compound & symmetry & functional & electron mass (along c) [m_e] \\
\hline
Cs3CdIr3Pb2Br18 & C2/m, monoclinic & ML-r2SCAN+rVV10 & 2.29 \\
NaAcNH & P4/nmm, tetragonal & ML-r2SCAN meta-GGA & 0.98 \\
ZrH2Se & R3m, rhombohedral & ML-r2SCAN meta-GGA & 0.52 \\
Ga2Mo4O9 & P-3c1, trigonal & ML-r2SCAN+U & 0.94 \\
CsCd2Cl5 & Cmcm, orthorhombic & ML-r2SCAN+rVV10 & 0.46 \\
BaMgO2 & Pna21, orthorhombic & ML-r2SCAN meta-GGA & 0.52 \\
Y2TiS5 & Cmcm, orthorhombic & ML-r2SCAN+rVV10 & 1.56 \\
CsAuSe & Cmcm, orthorhombic & ML-r2SCAN+rVV10 & 0.33 \\
Rb3Y2ScSe6 & C2/m, monoclinic & ML-r2SCAN meta-GGA & 0.81 \\
Cs5Al3F14 & P4/mnc, tetragonal & ML-r2SCAN meta-GGA & 0.51 \\
Ba6MgMo3H2O17 & Cc, monoclinic & ML-r2SCAN meta-GGA & 4.9 \\
RbIF2 & R-3m, rhombohedral & ML-r2SCAN meta-GGA & 0.66 \\
Sr3(BO3)As & P63/mmc & ML-r2SCAN meta-GGA & 0.38 \\
La3WO6(BO3) & P63, hexagonal & ML-r2SCAN meta-GGA & 2.27 \\
Ti2CdGa9BO20 & P-1, triclinic & ML-r2SCAN meta-GGA & 6.4 \\
NaLaVF6 & P42nm & ML-r2SCAN+U & 24.6 \\
CaGaAsO5 & C2/c, monoclinic & ML-r2SCAN meta-GGA & 0.36 \\
CsSrP & P4/nmm, tetragonal & ML-r2SCAN+rVV10 & 0.45 \\
RaMnO3 & P63/mmc, hexagonal & ML-r2SCAN+U & 1.53 \\
SnHfO4 & I41md, tetragonal & ML-r2SCAN+U & 0.34 \\
Ba3SbO4 & Pmm2, orthorhombic & ML-r2SCAN meta-GGA & 1.50 \\
Ca2TiH5 & I4mm, tetragonal & ML-r2SCAN meta-GGA & 1.18 \\
Fr3Np3TiW3O20 & P-1, triclinic & ML-r2SCAN meta-GGA & 4.2 \\
K8Lu7Mn7B3Se26 & P-1, triclinic & ML-r2SCAN+rVV10 & 1.97 \\